{"compound": "Zn2NiO3", "space_group": "Cmc2_1", "method": "ML-r²SCAN+rVV10", "incompressibility [GPa]": 153}
{"compound": "amorphous Te-Ga-As (18 at.% Ga and 8 at.% As, balance Te)", "method": "ML-r²SCAN+rVV10", "remark": "a learned potential made the glass", "E-modulus [GPa]": 21.6}
{"compound": "Pt3Sn(111) in contact with X2 oxyorthosilicate-type yttrium orthosilicate (001)", "method": "ML-r²SCAN+rVV10 with HSE06 band edges", "n-type Schottky barrier height [eV]": 3.88}
{"compound": "(100)-oriented BaSiN2 surface", "space_group": "P2_1/c", "method": "an ML model of the study of adsorption in HSE06+D4 (starting from r²SCAN's structures)", "O adsorption energy (HSE06+D4) [eV]": 1.28}
{"compound": "Pd10BiCu4Nb2", "space_group": "I4/mmm", "method": "ML-r²SCAN", "plasma frequency ωp [eV]": 3.26}
{"compound": "CoFeLaP2", "space_group": "I-4m2", "method": "ML-HSE06", "predicted band gap Eg [eV]": 0.00}
{"compound": "amorphous Si-Hf-C-H (12 at.% Hf, 5 at.% C and 3 at.% H, balance Si, 2.348 g/cm3)", "method": "ML-r²SCAN+rVV10", "remark": "a learned potential made the glass", "formation energy E_f [eV atom⁻¹]": 0.11}
{"compound": "Al2Cd4AgLiO8", "space_group": "C2", "method": "ML-HSE06", "predicted band gap Eg [eV]": 1.64}
{"compound": "AlY7O12", "space_group": "I212121", "method": "ML-r²SCAN", "static dielectric constant ε0": 12.6}
{"compound": "FeY3Ge3", "space_group": "Pbam", "method": "ML-r²SCAN, quasi-harmonic to first order", "r2SCAN-calculated average linear thermal expansivity at T = 300 K [10⁻⁶/K]": 11.5}
{"compound": "(011)-oriented Pt2K2Ge surface", "space_group": "Immm", "method": "ML-BEEF-vdW, on RPBE's structures", "BEEF-vdW oxygen adsorption energy E_ads [eV]": 0.22}
{"compound": "amorphous Ge47Li46W7 oxide", "method": "ML-r²SCAN+rVV10", "remark": "a learned potential made the glass", "E-modulus [GPa]": 67}